Surrogate-model predictions

Compound & Theory & Remark & Work of separation [J/m²] \\
\hline
Ta(110) on TaN(001) (rock salt structure) & surrogate r2SCAN+rVV10 & this method has passed no lab check, and failed one on pairs that react & 3.5 \\
Nb5B6(010)/tantalum nitride (10-10) (P-6m2) interface & surrogate r2SCAN+rVV10 & - & 3.8 \\
zinc selenide (110)/magnesium silicon arsenide (001) interface & surrogate r2SCAN+rVV10 & - & 0.8 \\
yttrium oxyfluoride (0001)/Y3TaO7(110) interface & surrogate r2SCAN+rVV10 & - & 1.6 \\